ML-r²SCAN predicts that a TiRh$_{2}$Zn(110) slab (Fm$\bar{3}$m) has an adsorption energy of CH3 by r2SCAN of 0.30 eV.
ML-RPBE predicts that the (001) surface of Ni4Pd11ZnSe2 (Pmmm) has an adsorption energy of OH by RPBE of 1.01 eV.
ML-BEEF-vdW, on RPBE's structures predicts that a ScCo$_{6}$Ge$_{6}$(01$\bar{1}$1) slab (P3m1) has an adsorption energy of Cl by BEEF-vdW of -1.59 eV.
ML-RPBE predicts that a Ni$_{3}$W$_{4}$Ir$_{2}$Pt$_{6}$(135) slab (Fmm2) has an adsorption energy of OH by RPBE of -0.70 eV.
an ML model of the study of adsorption in HSE06 (starting from r2SCAN+rVV10's structures) gives a Cs$_{2}$Mn$_{3}$Te$_{4}$(011) slab (Ibam) an adsorption energy of S by HSE06 of 0.16 eV.
an ML model of the study of adsorption in HSE06+D4 (starting from r2SCAN's structures) gives a ZrCoGe$_{4}$(100) slab (Pmma) an adsorption energy of S by HSE06+D4 of -1.84 eV.
ML-RPBE gives a La$_{3}$Zr$_{9}$Ti$_{3}$Be$_{10}$Cu$_{2}$(321) slab (I4/mcm) an adsorption energy of H by RPBE of -0.98 eV.
ML-RPBE gives a SrGe$_{2}$O$_{5}$(001) slab (Cmce) an adsorption energy of O by RPBE of 3.42 eV.
ML-BEEF-vdW, on RPBE's structures gives the (101) surface of Sc6Ga2C (P4/mmm) an adsorption energy of N by BEEF-vdW of -2.98 eV.
ML-RPBE predicts that the (0001) surface of CoGa (P63/mmc) has an adsorption energy of Cl by RPBE of -0.93 eV.
ML-RPBE gives a HfTa$_{5}$C$_{4}$(110) slab (P1) an adsorption energy of OH by RPBE of -2.01 eV.
ML-RPBE gives a ZnH$_{2}$(100) slab (Cmcm) an adsorption energy of H by RPBE of 0.79 eV.